Surrogate-model predictions

{"formula": "bixbyite In2O3", "sg": "Ia-3, #206", "case": "K_i-Be_In pair", "xc": "ML-estimated HSE06", "remark": "shallow levels aren't counted", "(+/0) donor level above the valence band [eV]": 0.81}